1. amorphous Fe0.39Zr0.19B0.42: ML-DFT (r2SCAN) (remark: a learned potential made the glass) mass per unit volume 6.6 g/cm3
2. Tm6Ta5C11 (P2/m), (100) surface: ML-DFT (PBEsol) work function Φ 3.9 eV